Surrogate-model predictions

formula; theory; remark; work of separation W_sep [J m⁻²]
orthorhombic Sr3SiO(010) with a tetragonal Ba2OTe(001) overlayer; estimated r2SCAN+rVV10; -; 0.68
hexagonal Cr2AlC(0001) with an orthorhombic TaB(001) overlayer; estimated r2SCAN+rVV10; -; 4.91
orthorhombic Ag2SO4(111) with a cubic Pd(110) overlayer; estimated r2SCAN+rVV10; this method failed a lab check: work of separation; 1.62
cubic AgI(100) with a cubic TiN(100) overlayer; estimated r2SCAN+rVV10; this method failed a lab check: work of separation; 0.5
I4/mcm Ta2Si(112) on R-3m B6P(0001); estimated r2SCAN+rVV10; this method failed a lab check: work of separation; 4.37
Fm-3m BaO(100) on Cmc21 SrBi2Ta2O9(100); estimated r2SCAN+rVV10; -; 1.31
orthorhombic OsSb2(110) with a monoclinic LaTaO4(001) overlayer; estimated r2SCAN+rVV10; -; 0.61
Be(0001) on Bi2O3(−101) (bismite structure); estimated r2SCAN+rVV10; this method failed a lab check: a work of adhesion's change between two substrates; 1.53
Pm-3m NdCd(100) on Pnma NiSi(111); estimated r2SCAN+rVV10; -; 3.4
hexagonal Ru(10-10) with an orthorhombic BaPd(111) overlayer; estimated r2SCAN+rVV10; -; 2.63
trigonal TiS2(0001) with a cubic YPd3(111) overlayer; estimated r2SCAN+rVV10; this method failed a lab check: work of separation; 2.01
Pd(001) on B-ended VB2(0001) (aluminium diboride structure); estimated r2SCAN+rVV10; this method has passed no lab check, and failed one on pairs that react; 4.35
tetragonal ZrS(001) with a hexagonal BaAg5(10-10) overlayer; estimated r2SCAN+rVV10; -; 0.87
cubic Mo(100) with a hexagonal AlB2(10-11) overlayer; estimated r2SCAN+rVV10; -; 4.28
Rh(001) on GeO2(101) (rutile structure); estimated r2SCAN+rVV10; this method failed a lab check: a work of adhesion's change between two substrates; 2.17
tetragonal Y2BiO2(001) with a tetragonal CuMnAs(001) overlayer; estimated r2SCAN+rVV10; -; 2.57
orthorhombic Cu3Al(001) with a cubic Fe3Al(100) overlayer; estimated r2SCAN+rVV10; -; 3.25
tetragonal ZrH2(112) with an orthorhombic AuSn4(010) overlayer; estimated r2SCAN+rVV10; -; 1.67
tetragonal AuI(001) with a cubic PbS(100) overlayer; estimated r2SCAN+rVV10; -; 0.26
rock salt-type TaC(110)/Mg(0001) interface; estimated r2SCAN+rVV10; this method has passed no lab check, and failed one on pairs that react; 3.01
cubic Si(111) with an orthorhombic Ta5B6(010) overlayer; estimated r2SCAN+rVV10; this method failed a lab check: work of separation; 3.51
Si3N4(10−10) (α-silicon nitride type)/Ta(110) interface; estimated r2SCAN+rVV10; this method failed its lab check; 3.42
orthorhombic VB(111) with a hexagonal Y5Ge3(10-10) overlayer; estimated r2SCAN+rVV10; -; 3.11
R-3m GeSb2Te4(0001) on Pnnm FeP2(010); estimated r2SCAN+rVV10; -; 0.39
Fm-3m Au(111) on Pnma PtSi(011); estimated r2SCAN+rVV10; -; 2.4
orthorhombic Ni3B(010) with a hexagonal La(0001) overlayer; estimated r2SCAN+rVV10; -; 3.97
hexagonal NbSi2(10-11) with a cubic Ag(111) overlayer; estimated r2SCAN+rVV10; -; 2.32
tetragonal Bi2O2Te(103) with a cubic FeRh(100) overlayer; estimated r2SCAN+rVV10; this method failed a lab check: work of separation; 2.18
hexagonal AcCl3(10-10) with a cubic Al(110) overlayer; estimated r2SCAN+rVV10; this method failed a lab check: work of separation; 0.25
tetragonal ThCl4(100) with a rhombohedral GeSb2Te4(0001) overlayer; estimated r2SCAN+rVV10; -; 0.15
P-3m1 Ta2C(0001) on Pnma BaI2(001); estimated r2SCAN+rVV10; this method failed a lab check: work of separation; 0.91
FeB-type TiSi(110)/CuAu(101) interface; estimated r2SCAN+rVV10; this method has passed no lab check, and failed one on pairs that react; 2.38